Estimates for ideal, clean interfaces

P4/mmm CoPt(001) on Ibam Ba2ZnAs2(010) by estimated r²SCAN+rVV10 (remark: this method failed a lab check: work of separation) → work of separation 1.7 J/m²
Fm-3m Ar(111) on R-3m Sr2NBr(10-14) by estimated r²SCAN+rVV10 → work of separation 0.14 J/m²
orthorhombic LiC(101)/skutterudite IrSb$_3$(110) junction by estimated r²SCAN+rVV10 → work of separation 0.76 J/m²
Mg(0001)–Mg-terminated cubic perovskite-type KMgF$_3$(001) interface by estimated r²SCAN+rVV10 (remark: this method failed a lab check: a work of adhesion's change between two substrates) → work of separation 0.35 J/m²
anti-ThCr2Si2-type Gd$_2$BiO$_2$(103)/rhombohedral GeTe(11$\bar{2}$0) junction by estimated r²SCAN+rVV10 (remark: this method failed a lab check: work of separation) → work of separation 0.73 J/m²
B35 CoSn(10$\bar{1}$0)/orthorhombic Ru$_2$Si(001) junction by estimated r²SCAN+rVV10 → work of separation 4.49 J/m²
V(110)–V-terminated A15-type V$_3$Si(001) interface by estimated r²SCAN+rVV10 (remark: this method has passed no lab check, and failed one on pairs that react) → work of separation 5.03 J/m²
cubic ZrMo$_2$(110)/cubic Nb$_3$Sn(110) junction by estimated r²SCAN+rVV10 → work of separation 6.23 J/m²
fcc Cu(111)/cubic RhSi(111) junction by estimated r²SCAN+rVV10 → work of separation 3.34 J/m²
rhombohedral Ni$_3$C(10$\bar{1}$4)/tetragonal MoSi$_2$(001) junction by estimated r²SCAN+rVV10 → work of separation 4.68 J/m²
cubic TiW(100) [bcc (100)]/hexagonal GaN(10$\bar{1}$0) junction by estimated r²SCAN+rVV10 (remark: this method failed a lab check: work of separation) → work of separation 2.89 J/m²
I-43m Ca4Al6O13(100) on Fm-3m SnTe(100) by estimated r²SCAN+rVV10 → work of separation 0.59 J/m²
AlB2-type ThNi$_2$(0001)/monoclinic CuAl(001) junction by estimated r²SCAN+rVV10 → work of separation 4.02 J/m²
Im-3m Ta(100) on P3121 IrGe4(10-10) by estimated r²SCAN+rVV10 → work of separation 3.89 J/m²
rhombohedral ZnSnF$_6$(01$\bar{1}$2)/orthorhombic SrCaGe(001) junction by estimated r²SCAN+rVV10 → work of separation 1.74 J/m²
rhombohedral GeTe(11$\bar{2}$0)/orthorhombic LaOS(110) junction by estimated r²SCAN+rVV10 → work of separation 0.7 J/m²